Machine-learning estimates for known or invented materials (not calculations)

an ML model of a dielectric-dependent hybrid with spin–orbit coupling predicts that the interface of LaScO₃ with BaTi₀.₇₅Sn₀.₂₅O₃ on a (001) K₀.₅Na₀.₅TaO₃ substrate (remark: this method failed a lab check) has a VBO (LaScO₃ relative to BaSn₀.₂₅Ti₀.₇₅O₃) of 0.08 eV.